| Crystal | Symmetry | Case | Theory | κ_L along c [W/m-K] |
|---|---|---|---|---|
| LiBC₂O₆ | C2 | at a temperature of 300 K | ML-r²SCAN | 2.70 |
| ordered Na₀.₅Li₀.₅H₂RuO₃ | Pna2₁ | at a temperature of 300 K | ML-r²SCAN | 2.02 |
| GeSe₂O₅ | Pbcn | at a temperature of 300 K | ML-r²SCAN+U | 4.0 |
| Ho₂ZrSe₅ | Pnma | at a temperature of 300 K | ML-r²SCAN | 2.01 |
| ScAl₁₁O₁₇ | P2₁/c | at a temperature of 300 K | ML-r²SCAN | 10.0 |
| MgMn₃O₇ | R3̄ | at a temperature of 300 K | ML-r²SCAN+U | 10.7 |
| Ca₂H₃I | P3̄m1 | at a temperature of 300 K | ML-r²SCAN | 1.57 |
| ordered Mg₀.₅Zn₀.₅P₅ | P6₃22 | at a temperature of 300 K | ML-r²SCAN | 2.33 |
| nickel(II) diselenite | C2/c | at a temperature of 300 K | ML-r²SCAN+rVV10 | 3.9 |
| YAl₃Ge₃N₈ | Cmc2₁ | at a temperature of 300 K | ML-r²SCAN | 18.2 |
| Sr₅Sb₂O₂ | P4/mmm | at a temperature of 300 K | ML-r²SCAN+rVV10 | 2.43 |
| Ca2Cu2Te3 | P-3m1 | at 300 K | ML-r²SCAN+rVV10 | 1.50 |
| SrAl₂SiS₃N₂ | P2₁2₁2₁ | at a temperature of 300 K | ML-r²SCAN | 1.84 |
| Ba₃AlN₃ | P6₃/m | at a temperature of 300 K | ML-r²SCAN | 3.22 |
| Ba₉VIn₄Co₃O₂₂ | Imm2 | at a temperature of 300 K | ML-r²SCAN | 1.46 |
| CsK₂SbS₄ | I4̄2m | at a temperature of 300 K | ML-r²SCAN+rVV10 | 0.61 |